Crystal	Space group	Theory	Valence-band hole effective mass [m0]
La2OS2	P21/c	ML-r2SCAN meta-GGA	1.46
triclinic CsAgPdCl6 (cesium silver palladium chloride)	P1	ML-r2SCAN+U+rVV10	5.7
trigonal Mo32OS63	P3m1	ML-r2SCAN+rVV10	1.71
orthorhombic Rb2LiI3 (rubidium lithium iodide)	Immm	ML-r2SCAN+rVV10	1.86
cubic Rb8SnSb4 (rubidium tin antimonide)	Fd-3m	ML-r2SCAN+rVV10	3.3
rhombohedral CsBa8EuS2O17	R-3	ML-r2SCAN meta-GGA	8.4
Sr2InSbO6	C2/m	ML-r2SCAN meta-GGA	1.85
monoclinic MgAg2S2 (magnesium silver sulfide)	C2/c	ML-r2SCAN+rVV10	0.85
monoclinic Rb2CaCeTe4 (rubidium calcium cerium telluride)	P2/m	ML-r2SCAN+rVV10	1.28
BaAg2TeSe	P3m1	ML-r2SCAN+rVV10	0.59
monoclinic Zn14H19N5O11	P21	ML-r2SCAN+rVV10	5.9
C10H15NO2Cl	P21	ML-r2SCAN+rVV10	11.2